Estimates, from a fitted model

At ambient conditions the ML-estimated formation enthalpy of Np₂S₅ is -1.59 eV per atom. At ambient conditions the ML-estimated formation enthalpy of CoThSSeO₅ is -2.15 eV per atom.